Neural-network predictions for possibly hypothetical materials (not simulated directly):

* Ba2MgWO6(110)/MgSiN2(100): ML-r²SCAN+rVV10 (remark: this method failed a lab check) ideal work of separation 1.62 J m-2
* Fd-3m SrPd2(100) on P42/mnm SnO2(110): ML-r²SCAN+rVV10 (remark: this method failed a lab check) ideal work of separation 2.10 J m-2
* Al(100)/GeS(001), fit 3: ML-r²SCAN+rVV10 (remark: this method failed a lab check) ideal work of separation 0.68 J m-2
* P63/mmc WSe2(0001) on Fm-3m RbCl(110): ML-r²SCAN+rVV10 (remark: this method failed a lab check) ideal work of separation 0.22 J m-2
* ScAlN2(010) [wurtzite (10-10)]/SrBi2Ta2O9(100): ML-r²SCAN+rVV10 (remark: this method failed a lab check) ideal work of separation 2.15 J m-2
* P63/mmc Tm(10-10) on R3m Ga3PO7(11-20): ML-r²SCAN+rVV10 (remark: this method failed a lab check) ideal work of separation 4.28 J m-2
* AlP(110)/HfGeTe4(010): ML-r²SCAN+rVV10 (remark: this method failed a lab check) ideal work of separation 0.29 J m-2
* KLaO2(10-14)/Sr2Al2O5(110) [Ima2]: ML-r²SCAN+rVV10 (remark: this method failed a lab check) ideal work of separation 1.27 J m-2
* V3Sn(100)/SnTe(100): ML-r²SCAN+rVV10 (remark: this method failed a lab check) ideal work of separation 2.02 J m-2
* hexagonal BN(0001)/ZnTe(111)B, fit 2: ML-r²SCAN+rVV10 (remark: this method failed a lab check) ideal work of separation 0.33 J m-2
* P213 CoSi(100) on P21/c La2SiO5(100): ML-r²SCAN+rVV10 (remark: this method failed a lab check) ideal work of separation 1.18 J m-2
* I4/mmm In(101) on C2/m TaAs2(20-1): ML-r²SCAN+rVV10 (remark: this method failed a lab check) ideal work of separation 1.40 J m-2